Surrogate-model predictions

Task: estimate the ML-HSE06 result for the V_Si-Mn_i pair in beta-Si3N4 [P63/m].
Answer: stabilization energy of the pair in v_Si(-4) + Mn_i(0) → v_Si–Mn_i(-4) 2.03 eV

Task: estimate the estimated HSE06 result for a nearest-neighbor pair of a chromium atom at an interstitial site and scandium at a gallium site in zinc-blende GaSb.
Answer: energy gain upon Sc_Ga(0) + Cr_i(+2) → Sc_Ga–Cr_i(+2) 0.21 eV

Task: estimate the ML-predicted HSE06 result for the K_i defect and C substituting for O on neighbouring sites in monoclinic HfO2.
Answer: binding energy (positive if they attract) (C_O(+1) + K_i(+1) → C_O–K_i(+2)) 0.11 eV

Q: What does surrogate HSE06 give for Hf in place of one Zr atom paired with substitutional Lu on the Zr sublattice in monoclinic ZrO2?
A: The binding energy (positive if they attract) (Hf_Zr(0) + Lu_Zr(+1) → Hf_Zr–Lu_Zr(+1)) is 0 eV.